{"compound": "a-Sb0.67Te0.24Si0.09", "method": "ML-r²SCAN+rVV10", "remark": "a learned potential made the glass", "elastic modulus [GPa]": 27.9}
{"compound": "amorphous silicon calcium boron oxynitride (Ca/(Si+Ca+B) = 0.26, B/(Si+Ca+B) = 0.11, N/(N+O) = 0.1)", "method": "ML-r²SCAN+rVV10", "remark": "a learned potential made the glass", "elastic modulus [GPa]": 72}